Machine-learning estimates, not calculations

Q: What does ML-estimated HSE06 give for N on O's site next to interstitial O in α-quartz SiO2 in P3221?
A: The pair binding energy (positive if bound) for neutral defects is 2.02 eV.

Q: What does estimated HSE06 give for As on Ga's site next to Hf on Ga's site in β-Ga2O3 in C2/m?
A: The pair binding energy (positive if bound) for Fermi level at the host's own trapped hole's level is -0.62 eV.

Q: What does ML-estimated HSE06 give for a complex of substitutional Si on the Ga site and substitutional Ta on the Ga site in α-gallium mononitride?
A: The pair binding energy (positive if bound) for Si(Ga)^{+1} + Ta(Ga)^{0} ⇌ (Si(Ga)-Ta(Ga))^{+1} is 0.12 eV.

Q: What does ML-HSE06 give for a complex of substitutional Si on the Y site and a Mn interstitial in cubic yttrium sesquioxide in Ia-3, no. 206?
A: The pair binding energy (positive if bound) for neutral defects is 1.6 eV.

Q: What does ML-predicted HSE06 give for a complex of substitutional C on the O site and a N interstitial in corundum (aluminum(III) oxide)?
A: The pair binding energy (positive if bound) for C(O)^{0} + N(i)^{-1} ⇌ (C(O)-N(i))^{-1} is 1.82 eV.

Task: estimate the ML-predicted HSE06 result for a complex of substitutional F on the N site and substitutional Te on the O site in sinoite (disilicon dinitride oxide).
Answer: pair binding energy (positive if bound) for F(N)^{0} + Te(O)^{0} ⇌ (F(N)-Te(O))^{0} 1.27 eV

Task: estimate the ML-estimated HSE06 result for a complex of a Cr interstitial and an O interstitial in elemental silicon-I.
Answer: pair binding energy (positive if bound) for Cr(i)^{+1} + O(i)^{0} ⇌ (Cr(i)-O(i))^{+1} 0.53 eV

Q: What does estimated HSE06 give for a complex of substitutional Cd on the Al site and a missing N atom in wurtzite aluminium nitride in P6_3mc, no. 186?
A: The pair binding energy (positive if bound) for neutral defects is 5.23 eV.

Task: estimate the surrogate HSE06 result for a complex of substitutional La on the Zn site and a missing O atom in wurtzite zinc monoxide.
Answer: pair binding energy (positive if bound) for La(Zn)^{+1} + V(O)^{0} ⇌ (La(Zn)-V(O))^{+1} 0.29 eV

Task: estimate the ML-HSE06 result for Sc on Zr's site next to interstitial O in monoclinic ZrO2 in P21/c.
Answer: pair binding energy (positive if bound) for Sc(Zr)^{-1} + O(i)^{+1} ⇌ (Sc(Zr)-O(i))^{0} 0.54 eV

Task: estimate the ML-estimated HSE06 result for a complex of substitutional P on the Si site and a K interstitial in tetragonal hafnium(IV) silicate in I4_1/amd, no. 141.
Answer: pair binding energy (positive if bound) for P(Si)^{-1} + K(i)^{-1} ⇌ (P(Si)-K(i))^{-2} 1.9 eV

Q: What does estimated HSE06 give for a complex of substitutional N on the O site and substitutional P on the O site in monoclinic hafnium(IV) oxide in P2_1/c, no. 14?
A: The pair binding energy (positive if bound) for N(O)^{-1} + P(O)^{-1} ⇌ (N(O)-P(O))^{-2} is -0.17 eV.